Estimates from a network trained on simulations for known or invented materials (not simulated directly)

[ML-r²SCAN] LaY2Ni2B2N3 (space group I4/mmm) (remark: probably metallic, and in good metals electrons carry most of the heat): minimum lattice thermal conductivity = 1.47 W/(m K)
[ML-r²SCAN] BaLi2SnF8 (space group P2/m): minimum lattice thermal conductivity = 0.805 W/(m K)
[ML-r²SCAN] Ba2AgAu4In3 intermetallic (space group No. 115) (remark: probably metallic, and in good metals electrons carry most of the heat): minimum lattice thermal conductivity = 0.308 W/(m K)
[ML-r²SCAN+U] Sc25FeO39 (space group P1): minimum lattice thermal conductivity = 1.93 W/(m K)
[ML-r²SCAN] Ir25Al4 intermetallic (space group No. 217) (remark: probably metallic, and in good metals electrons carry most of the heat): minimum lattice thermal conductivity = 1.03 W/(m K)
[ML-r²SCAN] Ba6La5Ca intermetallic (space group No. 71) (remark: probably metallic, and in good metals electrons carry most of the heat): minimum lattice thermal conductivity = 0.221 W/(m K)
[ML-r²SCAN] BaYZn6Pt4 (space group Cmcm) (remark: probably metallic, and in good metals electrons carry most of the heat): minimum lattice thermal conductivity = 0.551 W/(m K)
[ML-r²SCAN] Sc2Cr2C3 (space group C2/m) (remark: probably metallic, and in good metals electrons carry most of the heat): minimum lattice thermal conductivity = 1.87 W/(m K)